Estimates for ideal, clean interfaces

With ML-r2SCAN+rVV10, we obtain for a MoO2(100) [P21/c]/In(101) [I4/mmm] stack a work of separation (WoS) of 0.9 J m-2.
With ML-r2SCAN+rVV10, we obtain for Pm-3m Pd3Sn(111) on P-62m Pd2Si(11-21) a work of separation (WoS) of 2.9 J m-2.